# Properties predicted by machine learning (not first-principles results)

With ML-hybrid DFT (HSE06), we obtain for the In-Ga-Zr-Bi compound In11Ga12Zr2Bi23 (space group P3m1) a formation enthalpy of 0.0 eV/atom.

Calculations on Al11V10B4S18 (space group P3121) with ML-DFT (r2SCAN) yield a formation enthalpy of -1.0 eV/atom.